Surrogate-model predictions

4H-carborundum in P6_3mc, cobalt diffusing interstitially, singly positive
functional: ML-estimated r²SCAN
migration barrier: 2.21 eV

AlAs in F-43m, W migration by the vacancy mechanism, zinc-blende, on Al's site, paired with a vacancy of Al, charge -2
functional: ML-estimated HSE
migration barrier: 2.33 eV

θ-aluminum(III) oxide in C2/m, vacancy-mediated tantalum diffusion on the aluminum sublattice, singly negative
functional: ML-estimated HSE
migration barrier: 3.04 eV